# ML estimates for possibly hypothetical materials (not calculations)

Calculations on In2ZrSn [P4/mmm] with ML-r2SCAN yield a reflectance (dip in reflectance) of 54.7 %.

With ML-r2SCAN, we obtain for Mg2CuPd3 [#123] a reflectance (dip in reflectance) of 51.4 %.

Calculations on Ca2Mg3In6Cu4Ag3 [P3m1] with ML-r2SCAN yield a reflectance (dip in reflectance) of 59.7 %.

With ML-r2SCAN, we obtain for V4CrRu [#156] a reflectance (dip in reflectance) of 58.2 %.

Calculations on Zr4Nb3W2C9 [#129] with ML-r2SCAN yield a reflectance (dip in reflectance) of 38.3 %.

With ML-r2SCAN+rVV10, we obtain for NiIrSi2 [#31] a reflectance (dip in reflectance) of 43.0 %.

With ML-r2SCAN, we obtain for GaIr2Zn3Si2 [#156] a reflectance (dip in reflectance) of 40.6 %.

With ML-r2SCAN, we obtain for La5YSn6 [Immm] a reflectance (dip in reflectance) of 47.2 %.

Calculations on TaPd4Pt4 [I4/mmm] with ML-r2SCAN yield a reflectance (dip in reflectance) of 58.6 %.

Calculations on Ca2Ag3AlIn4 [#115] with ML-r2SCAN yield a reflectance (dip in reflectance) of 49.7 %.

With ML-r2SCAN, we obtain for TaCo3Ga2 [#123] a reflectance (dip in reflectance) of 43.3 %.

Calculations on Ca4SiNi2SbAu2 [#164] with ML-r2SCAN yield a reflectance (dip in reflectance) of 42.3 %.

With ML-r2SCAN, we obtain for Cr2VSi [#225] a reflectance (dip in reflectance) of 53.6 %.

With ML-r2SCAN, we obtain for Ac2Nd5MgSnTe6S4 [#139] a reflectance (dip in reflectance) of 19.6 %.

Calculations on Pd4InSb [F-43m] with ML-r2SCAN yield a reflectance (dip in reflectance) of 54.9 %.

Calculations on MgZr4Ni5 [#123] with ML-r2SCAN yield a reflectance (dip in reflectance) of 40.5 %.

Calculations on Sc7MnCo2Ni6 [P4/mmm] with ML-r2SCAN yield a reflectance (dip in reflectance) of 37.9 %.

Calculations on SrLaIr2 [#38] with ML-r2SCAN yield a reflectance (dip in reflectance) of 44.4 %.

Calculations on Cr2MoMg [#123] with ML-r2SCAN yield a reflectance (dip in reflectance) of 52.9 %.

With ML-r2SCAN, we obtain for ScAs2N [#123] a reflectance (dip in reflectance) of 46.6 %.

With ML-r2SCAN, we obtain for Sc3Zn3Al2 [#63] a reflectance (dip in reflectance) of 40.6 %.

With ML-r2SCAN, we obtain for Mg5InGa2 [#44] a reflectance (dip in reflectance) of 77.1 %.

Calculations on BaMgZnGa [#127] with ML-r2SCAN yield a reflectance (dip in reflectance) of 53.6 %.

Calculations on La20Ti2Al3Zn10In5 [#6] with ML-r2SCAN yield a reflectance (dip in reflectance) of 57.2 %.

Calculations on Y5NiS4 [I4/mmm] with ML-r2SCAN+rVV10 yield a reflectance (dip in reflectance) of 25.6 %.

Calculations on HfIr2Cd [P21/c] with ML-r2SCAN yield a reflectance (dip in reflectance) of 45.6 %.

Calculations on LaAsSe [#129] with ML-r2SCAN yield a reflectance (dip in reflectance) of 20.4 %.

With ML-r2SCAN, we obtain for Y2ZnSi2 [#127] a reflectance (dip in reflectance) of 45.6 %.

Calculations on V2Au3Se12 [#6] with ML-r2SCAN yield a reflectance (dip in reflectance) of 36.1 %.

With ML-r2SCAN, we obtain for Ta2Pd9Ag [#123] a reflectance (dip in reflectance) of 58.2 %.

Calculations on Y4Si2C [Cmce] with ML-r2SCAN yield a reflectance (dip in reflectance) of 38.1 %.

Calculations on Fe5Pd4Pt [#191] with ML-r2SCAN yield a reflectance (dip in reflectance) of 56.1 %.